Output of a DFT surrogate for known or invented materials (not simulated directly):

monoclinic Y<sub>4</sub>GaSeS<sub>2</sub> in P2/m; ML-DFT (r2SCAN); reflectance (λ = 450 nm): 31.8 %
orthorhombic intermetallic La<sub>4</sub>Pd<sub>3</sub>Al in Pmm2; ML-DFT (r2SCAN); net magnetization: 0.001 μB/atom